These calculated values have been blurred a little, so none is exact.

The predicted work per unit area to separate the interface without relaxation for a crystalline ZrN gate electrode on a-HfO2, with 7 O/nm² at the interface (remark: a learned potential made the glass), using approximate DFT-r2SCAN, is about 4.38 J/m2.
The approximate r2SCAN+rVV10 functional places the energy per unit area to separate the interface into unrelaxed slabs for 1L WSSe (S side down)/Ru(10-10) at 1.3 J/m2.
With approximate r2SCAN+rVV10, the energy per unit area to separate the interface into unrelaxed slabs for 1L HfS2/Pt(100) (remark: the sheet didn't stay whole) is 1.58 J/m2.
For the work per unit area to separate the interface without relaxation for largely disordered Pd3Ba on amorphous HfO2 with 4.5 O/nm² between them (remark: a learned potential made the glass), the approximate DFT-r2SCAN value is about 3.33 J/m2.
Question: For a NiRu gate electrode on a-Al2O3 (remark: a learned potential made the glass), what is the work per unit area to separate the interface without relaxation in approximate DFT-r2SCAN? Answer: 1.4 J/m2.
For the energy per unit area to separate the interface into unrelaxed slabs of 1L α-In2Se3 (octahedral In down)/Pd(110), approximate r2SCAN+rVV10 yields about 1.60 J/m2.
The short answer is that the approximate r2SCAN+rVV10 energy per unit area to separate the interface into unrelaxed slabs for 1L ZrS3/TiN(110) (remark: the sheet didn't stay whole) is 3.04 J/m2.
Method: approximate r2SCAN+rVV10; property: energy per unit area to separate the interface into unrelaxed slabs; structure: 1L MoS2/Ni(111); value: about 1.0 J/m2.
The approximate r2SCAN+rVV10 result for the energy per unit area to separate the interface into unrelaxed slabs of 1L GaTe/TiC(100) is 0.35 J/m2.
The approximate DFT-r2SCAN functional places the work per unit area to separate the interface without relaxation for a ReRu gate electrode on a-HfO2 (remark: a learned potential made the glass) at about 2.19 J/m2.
With exchange and correlation described by approximate DFT-r2SCAN, the work per unit area to separate the interface without relaxation for a crystalline Sc gate electrode on a-Al2O3 (remark: a learned potential made the glass) is 4.80 J/m2.
For a system consisting of monolayer α-In2Se3 (octahedral In down) on graphite, the approximate r2SCAN+rVV10 energy per unit area to separate the interface into unrelaxed slabs is about 0.01 J/m2.
What does approximate DFT-r2SCAN give for the work per unit area to separate the interface without relaxation of a crystalline Ni3Pt gate electrode on a-ZrO2, with 4.5 O/nm² at the interface (remark: a learned potential made the glass)? 2.43 J/m2.
For a crystalline Zr3WN4 gate electrode on a-ZrO2, with 7 O/nm² at the interface (remark: a learned potential made the glass), we find the approximate DFT-r2SCAN work per unit area to separate the interface without relaxation to be about 4.87 J/m2.
Entry for a crystalline Ni3Rh gate electrode on a-HfO2, with 7 O/nm² at the interface (remark: a learned potential made the glass): approximate DFT-r2SCAN work per unit area to separate the interface without relaxation = about 2.62 J/m2.
In approximate DFT-r2SCAN, the work per unit area to separate the interface without relaxation associated with a crystalline Ta3WC4 gate electrode on a-HfO2, with 4.5 O/nm² at the interface (remark: a learned potential made the glass) is 4.40 J/m2.
Result for a Zr3Be gate electrode on a-SiO2 (remark: a learned potential made the glass), approximate DFT-r2SCAN level, work per unit area to separate the interface without relaxation: 3.19 J/m2.
